Machine-learning estimates, not calculations

Within ML-predicted r²SCAN+rVV10, SrMg2Sb2(0001) (P-3m1) with a RbTbSe2(10-14) (R-3m) overlayer is found to have a work of separation of 0.65 J/m². Re(0001)/CoSi(110) (FeSi structure) was studied in ML-predicted r²SCAN+rVV10 (remark: this method has passed no lab check, and failed one on pairs that react), where its work of separation equals 4.09 J/m². Within ML-predicted r²SCAN+rVV10, ScS(100) (Fm-3m) with a Co(0001) (P63/mmc) overlayer is found to have a work of separation of 2.02 J/m². Pt2Si3(0001) (P63/mmc) with a LaMg2(111) (Fd-3m) overlayer was studied in ML-predicted r²SCAN+rVV10, where its work of separation equals 2.88 J/m².